Surrogate-model predictions

Pmmn Cu3Al(100) on Pm-3m SrTl(111) by ML-r2SCAN+rVV10 → work of separation 1.8 J/m²
ZnFe2O4 (110)/BaTe (100) junction by ML-r2SCAN+rVV10 → work of separation 1 J/m²
HfGe2 (021)/HfRu (111) junction by ML-r2SCAN+rVV10 → work of separation 3.8 J/m²
NbAs (001)/HfN (100) junction by ML-r2SCAN+rVV10 → work of separation 2.6 J/m²
Nb4N5 (001)/YB4 (001) junction by ML-r2SCAN+rVV10 → work of separation 3.4 J/m²
PdTe (0001)/fcc Co (111) junction by ML-r2SCAN+rVV10 → work of separation 2.3 J/m²
MoP2 (111)/CaAg (001) junction by ML-r2SCAN+rVV10 → work of separation 2.1 J/m²
Ti2InN (0001)/TiW (100) [bcc (100)] junction by ML-r2SCAN+rVV10 → work of separation 3.8 J/m²